Machine-learning estimates, not calculations

Q: What does ML-predicted r²SCAN+rVV10 give for a hexagonal TiB₂(0001)/tetragonal Ba₄As₂O(101) junction (remark: this method failed a lab check: work of separation)?
A: The work of separation W_sep is 1.76 J m-2.

Task: estimate the ML-predicted r²SCAN+rVV10 result for Pm-3m CoAl(111) on Pnma SrZnO2(001) (remark: this method failed a lab check: work of separation).
Answer: work of separation W_sep 1.89 J m-2

Q: What does ML-predicted r²SCAN+rVV10 give for an orthorhombic Sr₂SnS₄(100)/orthorhombic LiB₃O₅(100) junction?
A: The work of separation W_sep is 0.69 J m-2.

Task: estimate the ML-predicted r²SCAN+rVV10 result for a trigonal Co₂AlSi₂(0001)/hexagonal NiAs(101̄1) junction.
Answer: work of separation W_sep 2.54 J m-2

Task: estimate the ML-predicted r²SCAN+rVV10 result for a hexagonal Ru(101̄1)/monoclinic TaON(100) junction (remark: this method failed a lab check: work of separation).
Answer: work of separation W_sep 2.03 J m-2

Task: estimate the ML-predicted r²SCAN+rVV10 result for a cubic ScAl₃(110)/rhombohedral RbHoS₂(101̄4) junction (remark: this method failed a lab check: work of separation).
Answer: work of separation W_sep 1.07 J m-2

Q: What does ML-predicted r²SCAN+rVV10 give for a W(110) [Im3̄m]/GaSe(0001) [P6₃/mmc] junction (remark: this method failed a lab check: work of separation)?
A: The work of separation W_sep is 0.95 J m-2.

Task: estimate the ML-predicted r²SCAN+rVV10 result for a cubic ZrIr₃(111)/cubic PdSb₂(100) junction.
Answer: work of separation W_sep 2.57 J m-2

Task: estimate the ML-predicted r²SCAN+rVV10 result for Zn(0001) deposited on CrB-structured TaB(101) (remark: this method has passed no lab check, and failed one on pairs that react).
Answer: work of separation W_sep 2.67 J m-2

Q: What does ML-predicted r²SCAN+rVV10 give for a rhombohedral IrF₃(101̄1)/tetragonal PtS(101) junction?
A: The work of separation W_sep is 0.94 J m-2.

Task: estimate the ML-predicted r²SCAN+rVV10 result for Imma BaAg2(011) on P4/nmm LaCuOSe(101) (remark: this method failed a lab check: work of separation).
Answer: work of separation W_sep 0.84 J m-2

Task: estimate the ML-predicted r²SCAN+rVV10 result for Cd(0001) deposited on ζ-Fe2N-structured W₂C(111) (remark: this method has passed no lab check, and failed one on pairs that react).
Answer: work of separation W_sep 2.24 J m-2

Task: estimate the ML-predicted r²SCAN+rVV10 result for Fd-3m LaPt2(110) on Ia-3 Pr2O3(110) (remark: this method failed a lab check: work of separation).
Answer: work of separation W_sep 1.75 J m-2

Task: estimate the ML-predicted r²SCAN+rVV10 result for a cubic AlAs(110)/tetragonal K₂HgO₂(001) junction.
Answer: work of separation W_sep 0.31 J m-2

Task: estimate the ML-predicted r²SCAN+rVV10 result for an orthorhombic ZrPtGe(100)/hexagonal LaGa₂(101̄1) junction.
Answer: work of separation W_sep 2.45 J m-2

Q: What does ML-predicted r²SCAN+rVV10 give for a cubic VRh₃(110)/cubic MgO(100) junction (remark: this method failed a lab check: work of separation)?
A: The work of separation W_sep is 1.23 J m-2.

Q: What does ML-predicted r²SCAN+rVV10 give for an orthorhombic RuGa₂(010)/trigonal CaZn₂As₂(0001) junction?
A: The work of separation W_sep is 1.6 J m-2.

Q: What does ML-predicted r²SCAN+rVV10 give for a tetragonal Pt₃Ge(101)/tetragonal MoO₂(101) junction?
A: The work of separation W_sep is 2.11 J m-2.

Task: estimate the ML-predicted r²SCAN+rVV10 result for a SiO₂(100) [P4₁2₁2]/tetragonal InGaP₂(100) [zincblende (110)] junction.
Answer: work of separation W_sep 1.79 J m-2

Q: What does ML-predicted r²SCAN+rVV10 give for a cubic CoSi₂(110)/tetragonal CoPt(001) junction?
A: The work of separation W_sep is 4.26 J m-2.

Task: estimate the ML-predicted r²SCAN+rVV10 result for Ce(111) deposited on FeB-structured TiB(210) (remark: this method has passed no lab check, and failed one on pairs that react).
Answer: work of separation W_sep 3.03 J m-2

Task: estimate the ML-predicted r²SCAN+rVV10 result for Fm-3m HoS(100) on P63/mmc La(0001).
Answer: work of separation W_sep 1.42 J m-2

Task: estimate the ML-predicted r²SCAN+rVV10 result for P-6m2 NbN(10-11) on Fddd Ag2SO4(001) (remark: this method failed a lab check: work of separation).
Answer: work of separation W_sep 2.53 J m-2

Q: What does ML-predicted r²SCAN+rVV10 give for a cubic Ir(100)/SiO₂(001) [I4̄2d] junction (remark: this method failed a lab check: work of separation)?
A: The work of separation W_sep is 2.02 J m-2.

Task: estimate the ML-predicted r²SCAN+rVV10 result for Pm-3m ScRh3(110) on P4/mmm FePt(100).
Answer: work of separation W_sep 5.85 J m-2

Q: What does ML-predicted r²SCAN+rVV10 give for Co(0001) deposited on O-terminated delafossite-structured PdCoO₂(0001) (remark: this method has passed no lab check, and failed one on pairs that react)?
A: The work of separation W_sep is 3.41 J m-2.

Task: estimate the ML-predicted r²SCAN+rVV10 result for a cubic TiN(100)/orthorhombic Sr₂PdO₃(101) junction (remark: this method failed a lab check: work of separation).
Answer: work of separation W_sep 1.17 J m-2

Q: What does ML-predicted r²SCAN+rVV10 give for a hexagonal Hf₅Ge₃(101̄0)/monoclinic Sr₂B₂O₅(001) junction (remark: this method failed a lab check: work of separation)?
A: The work of separation W_sep is 1.81 J m-2.

Task: estimate the ML-predicted r²SCAN+rVV10 result for P4/mbm Ta3B2(111) on Cmcm KCuO2(010) (remark: this method failed a lab check: work of separation).
Answer: work of separation W_sep 4.27 J m-2

Task: estimate the ML-predicted r²SCAN+rVV10 result for a tetragonal Nb₅Se₄(110)/hexagonal Zr₃Al₃C₅(0001) junction.
Answer: work of separation W_sep 1.45 J m-2

Q: What does ML-predicted r²SCAN+rVV10 give for a cubic NbRh₃(100)/orthorhombic InPO₄(011) junction (remark: this method failed a lab check: work of separation)?
A: The work of separation W_sep is 2.25 J m-2.

Q: What does ML-predicted r²SCAN+rVV10 give for a cubic GaP(110)/tetragonal BiOCl(001) junction?
A: The work of separation W_sep is 0.18 J m-2.